Estimates for ideal, clean interfaces

| Crystal | Method | Remark | Result |
|---|---|---|---|
| LuPd(110)/MnF2(100) interface | ML-estimated r2SCAN+rVV10 | this method failed a lab check: work of separation | work of separation (WoS) 2.09 J/m^2 |
| Mo3Si(110)/TaN(10-10) [P-6m2] interface | ML-estimated r2SCAN+rVV10 | - | work of separation (WoS) 3.28 J/m^2 |
| Pm-3m Ti3AlN(110) on P63mc CdS(11-20) | ML-estimated r2SCAN+rVV10 | this method failed a lab check: work of separation | work of separation (WoS) 2.7 J/m^2 |
| Tb2O2Te(101)/Sr2NBr(0001) interface | ML-estimated r2SCAN+rVV10 | - | work of separation (WoS) 0.38 J/m^2 |
| PtGe(101)/YSi(010) interface | ML-estimated r2SCAN+rVV10 | - | work of separation (WoS) 3.02 J/m^2 |
| Pm-3m LiTl(110) on P63/mmc MoTe2(0001) | ML-estimated r2SCAN+rVV10 | this method failed a lab check: work of separation | work of separation (WoS) 0.53 J/m^2 |
| Pm-3m Sc3InN(110) on R-3m KYS2(10-14) | ML-estimated r2SCAN+rVV10 | this method failed a lab check: work of separation | work of separation (WoS) 1.1 J/m^2 |
| Er(0001)/Bi2Te2S(0001) interface | ML-estimated r2SCAN+rVV10 | this method failed a lab check: work of separation | work of separation (WoS) 1.99 J/m^2 |
| CuAu3(110)/SiSe2(010) interface | ML-estimated r2SCAN+rVV10 | this method failed a lab check: work of separation | work of separation (WoS) 0.63 J/m^2 |
| PrB6(111)/Ca2Ge(100) interface | ML-estimated r2SCAN+rVV10 | this method failed a lab check: work of separation | work of separation (WoS) 1 J/m^2 |
| Li2CeP2(0001)/KLaTe2(0001) interface | ML-estimated r2SCAN+rVV10 | - | work of separation (WoS) 0.24 J/m^2 |
| CoGe(100)/YB2(10-11) interface | ML-estimated r2SCAN+rVV10 | - | work of separation (WoS) 2.97 J/m^2 |
| fcc Co(110)/Ni3C(10-14) interface | ML-estimated r2SCAN+rVV10 | - | work of separation (WoS) 4.04 J/m^2 |
| NiTiO3(0001)/MgAl2C2(0001) interface | ML-estimated r2SCAN+rVV10 | - | work of separation (WoS) 1.65 J/m^2 |
| CaGeN2(110)/La2SiO5(100) interface | ML-estimated r2SCAN+rVV10 | - | work of separation (WoS) 1.37 J/m^2 |
| Cmcm DyCl3(021) on F-43m ZnS(110) | ML-estimated r2SCAN+rVV10 | - | work of separation (WoS) 0.26 J/m^2 |
| Ti3Al(20-21)/MgMoN2(10-10) interface | ML-estimated r2SCAN+rVV10 | this method failed a lab check: work of separation | work of separation (WoS) 2.66 J/m^2 |
| CdSnAs2(100)/Ba3In2O6(001) interface | ML-estimated r2SCAN+rVV10 | - | work of separation (WoS) 0.53 J/m^2 |
| Bi(0001)/Ge(110) interface | ML-estimated r2SCAN+rVV10 | this method failed a lab check: work of separation | work of separation (WoS) 0.67 J/m^2 |
| P63/mmc La(0001) on Pnma Ca2Si(100) | ML-estimated r2SCAN+rVV10 | this method failed a lab check: work of separation | work of separation (WoS) 1.19 J/m^2 |
| Ti5Si3(10-10)/ScAs(100) interface | ML-estimated r2SCAN+rVV10 | - | work of separation (WoS) 2.55 J/m^2 |
| Pm-3n Cr3Si(111) on P4/nmm BaHBr(001) | ML-estimated r2SCAN+rVV10 | this method failed a lab check: work of separation | work of separation (WoS) 0.71 J/m^2 |
| Pd(110)/RaF2(111) interface | ML-estimated r2SCAN+rVV10 | this method failed a lab check: work of separation | work of separation (WoS) 1.51 J/m^2 |
| ZrTe(10-11)/Li(100) interface | ML-estimated r2SCAN+rVV10 | - | work of separation (WoS) 1.46 J/m^2 |
| Pd5B2(100)/YScO3(110) interface | ML-estimated r2SCAN+rVV10 | this method failed a lab check: work of separation | work of separation (WoS) 1.49 J/m^2 |
| MoSi2(001)/TiB(101) interface | ML-estimated r2SCAN+rVV10 | - | work of separation (WoS) 4.38 J/m^2 |
| YbPd(111)/CuAu3(100) interface | ML-estimated r2SCAN+rVV10 | - | work of separation (WoS) 2.97 J/m^2 |
| P42/mnm TaO2(101) on Pnma NdGaO3(001) | ML-estimated r2SCAN+rVV10 | this method failed a lab check: work of separation | work of separation (WoS) 2.3 J/m^2 |
| YB2(10-11)/PdCoO2(01-12) interface | ML-estimated r2SCAN+rVV10 | - | work of separation (WoS) 2.95 J/m^2 |
| ScAl3N4(010) [wurtzite (11-20)]/FeP2(010) interface | ML-estimated r2SCAN+rVV10 | - | work of separation (WoS) 2.05 J/m^2 |
| Al2O3(0001) (corundum type) covered by Sc(0001) | ML-estimated r2SCAN+rVV10 | this method failed a lab check: a work of adhesion's change between two substrates | interfacial cleavage energy 2.36 J/m^2 |
| perovskite CaSnO3(100)/rhombohedral LaAlO3(11-20) interface | ML-estimated r2SCAN+rVV10 | - | work of separation (WoS) 3.72 J/m^2 |